MgCaS2 (Pmmn), at T = 300 K by ML-r2SCAN+rVV10 => lattice thermal conductivity κ_l in the absence of isotopic disorder 5.9 W/m·K
Mg7Ba6F26 (Immm), at T = 300 K by ML-DFT-r2SCAN => lattice thermal conductivity κ_l in the absence of isotopic disorder 1.31 W/m·K
Ga5KTe8 (I-4m2), temperature: 300 by ML-r2SCAN+rVV10 => κ_L (avg., isotopically pure, 300 K, r2SCAN-BTE) 1.06 W/m·K
BeZnSi2Hg2S8 (P4/n), at T = 300 K by ML-DFT-r2SCAN => lattice thermal conductivity κ_l in the absence of isotopic disorder 1.45 W/m·K
TaPdBO6 (R3m), at T = 300 K by ML-DFT-r2SCAN => lattice thermal conductivity κ_l in the absence of isotopic disorder 18.1 W/m·K
AlK3O3 (C2/m), at T = 300 K by ML-DFT-r2SCAN => lattice thermal conductivity κ_l in the absence of isotopic disorder 1.49 W/m·K
CuAg2AsS4 (C2) by ML-DFT-r2SCAN => κ_L (avg., isotopically pure, 300 K, r2SCAN-BTE) 0.45 W/m·K
Hg3Cd10Zn2Be6Mg2Se23 (P-1) by ML-DFT-r2SCAN => κ_L (avg., isotopically pure, 300 K, r2SCAN-BTE) 1.57 W/m·K
Cu2O3 (Fdd2), at 300 K by ML-DFT-r2SCAN => lattice thermal conductivity κ_l in the absence of isotopic disorder 29.4 W/m·K
Ca6La2HgP2O15 (P-1), at 300 K by ML-DFT-r2SCAN => lattice thermal conductivity κ_l in the absence of isotopic disorder 1.50 W/m·K
Pb2Hg3Zn3Se8 (P2_1/m) by ML-DFT-r2SCAN => κ_L (avg., isotopically pure, 300 K, r2SCAN-BTE) 0.39 W/m·K
AlNaTe2 (R-3m) by ML-r2SCAN+rVV10 => κ_L (avg., isotopically pure, 300 K, r2SCAN-BTE) 2.14 W/m·K
C12H13N7O3 (Fdd2) by ML-DFT-r2SCAN => κ_L (avg., isotopically pure, 300 K, r2SCAN-BTE) 1.23 W/m·K
FeTl3Na3O8 (C2/m) by ML-r2SCAN+rVV10 => κ_L (avg., isotopically pure, 300 K, r2SCAN-BTE) 3.23 W/m·K
SrBaFeF7 (Pnma), at 300 K by ML-r2SCAN+U => lattice thermal conductivity κ_l in the absence of isotopic disorder 1.00 W/m·K
Ti14SiGeO32 (P2/m), at T = 300 K by ML-DFT-r2SCAN => lattice thermal conductivity κ_l in the absence of isotopic disorder 4.0 W/m·K
Ga2In2HfCaSe9 (Cc), at T = 300 K by ML-r2SCAN+rVV10 => lattice thermal conductivity κ_l in the absence of isotopic disorder 0.59 W/m·K
PbGaO(BO3) (Pnma), at 300 K by ML-r2SCAN+U => lattice thermal conductivity κ_l in the absence of isotopic disorder 3.5 W/m·K
ZrCs4GeS6 (Pmmm), at T = 300 K by ML-r2SCAN+rVV10 => lattice thermal conductivity κ_l in the absence of isotopic disorder 0.48 W/m·K
CaBa3Si2TeN2O8 (P2_1/c), at T = 300 K by ML-DFT-r2SCAN => lattice thermal conductivity κ_l in the absence of isotopic disorder 1.38 W/m·K
HgZnSe2 (R32) by ML-DFT-r2SCAN => κ_L (avg., isotopically pure, 300 K, r2SCAN-BTE) 0.89 W/m·K
SrCa2Sb2O8 (R-3) by ML-DFT-r2SCAN => κ_L (avg., isotopically pure, 300 K, r2SCAN-BTE) 2.47 W/m·K
InAlB2O6 (R-3), temperature: 300 by ML-DFT-r2SCAN => κ_L (avg., isotopically pure, 300 K, r2SCAN-BTE) 19.5 W/m·K
Al2Zn3In3GaSe12 (P-1) by ML-r2SCAN+rVV10 => κ_L (avg., isotopically pure, 300 K, r2SCAN-BTE) 3.4 W/m·K
CoZrSb (F-43m) by ML-DFT-r2SCAN => κ_L (avg., isotopically pure, 300 K, r2SCAN-BTE) 25.4 W/m·K
CsCr3Se3 (P63/m) by ML-DFT-r2SCAN => κ_L (avg., isotopically pure, 300 K, r2SCAN-BTE) 2.23 W/m·K
Co2ZnSnSe4 (P213), at 300 K by ML-DFT-r2SCAN => lattice thermal conductivity κ_l in the absence of isotopic disorder 2.83 W/m·K
CdV3AlCaO11 (Cmc2_1) by ML-DFT-r2SCAN => κ_L (avg., isotopically pure, 300 K, r2SCAN-BTE) 1.79 W/m·K
Ga2GeSbAs (Imm2), temperature: 300 by ML-r2SCAN+rVV10 => κ_L (avg., isotopically pure, 300 K, r2SCAN-BTE) 22.8 W/m·K
Zn2MnBS4 (Pmn2_1), temperature: 300 by ML-DFT-r2SCAN => κ_L (avg., isotopically pure, 300 K, r2SCAN-BTE) 9.5 W/m·K
Hg5Ni5Ra2S12 (P-3), at T = 300 K by ML-r2SCAN+rVV10 => lattice thermal conductivity κ_l in the absence of isotopic disorder 0.80 W/m·K
Sn7Be16VGe8As32 (P-4) by ML-r2SCAN+rVV10 => κ_L (avg., isotopically pure, 300 K, r2SCAN-BTE) 24.4 W/m·K